At the ML-HSE06 on a learned potential's paths level, Ag_i diffusion in Ba2Ag2NiO2Se2 in I4/mmm (ion charge: 1, path: the easiest) shows a diffusion energy barrier of 0.0 eV.

At the ML-r²SCAN on a learned potential's paths level, Co_i diffusion in hafnium titanium cobalt germanide Hf2Ti3Co6Ge6 in P4_2/mnm (path: the easiest) shows a diffusion energy barrier of 1.0 eV.

At the ML-r²SCAN on a learned potential's paths level, Ba migration by the vacancy mechanism in Ba2ZrHfO6 in Fm-3m (charge: 2, path: the easiest) shows a diffusion energy barrier of 4.3 eV.

At the ML-HSE06 on a learned potential's paths level, migration of the zinc vacancy in zinc iron aluminum oxide Zn4FeAlO7 in P6_3/mmc (ion charge: 2, path: the easiest) shows a diffusion energy barrier of 0.9 eV.

At the ML-HSE06 on a learned potential's paths level, migration of the copper vacancy in SrCuSbOSe2 in P2_1/m (ion charge: 1, path: the easiest) shows a diffusion energy barrier of 0.3 eV.

At the ML-r²SCAN on a learned potential's paths level, Nb migration by the vacancy mechanism in Nb5Ge3 in I4/mcm (path: the easiest) shows a diffusion energy barrier of 1.2 eV.

According to ML-HSE06 on a learned potential's paths, Nb migration by the vacancy mechanism in BaSr2Nb6F20 in P21/m (charge: 2, path: the easiest) has a diffusion energy barrier of 1.9 eV.

According to ML-r²SCAN on a learned potential's paths, migration of the yttrium vacancy in yttrium carbide Y4C5 in Pbam (path: the easiest) has a diffusion energy barrier of 1.8 eV.

According to ML-r²SCAN on a learned potential's paths, migration of the silicon vacancy in hafnium titanium silicide HfTiSi in Fmmm (path: the easiest) has a diffusion energy barrier of 1.8 eV.

At the ML-r²SCAN+rVV10 on a learned potential's paths level, migration of the arsenic vacancy in niobium arsenide Nb2As3 in C2/m (path: the easiest) shows a diffusion energy barrier of 1.1 eV.

According to ML-HSE06 on a learned potential's paths, O migration by the vacancy mechanism in HfSnO4 in P-1 (charge: -2, path: the easiest) has a diffusion energy barrier of 0.9 eV.

At the ML-HSE06 on a learned potential's paths level, migration of the yttrium vacancy in yttrium orthotantalate in P2/c (ion charge: 3, path: the easiest) shows a diffusion energy barrier of 2.5 eV.